Estimates, from a fitted model

ML-estimated coefficient of thermal conductivity [W/(m K)]:
Cu2O4Zr 3.79
NdSbSe2O 1.47
As4La3Nd2Ni10P4 10.4
Ag1.75Li0.25O 1.23
GaO3Sc 11.5
AlCa2Ni2 26.1
Li0.98Cu0.02BeAs 8.0
ClMo2 (C2) 12.0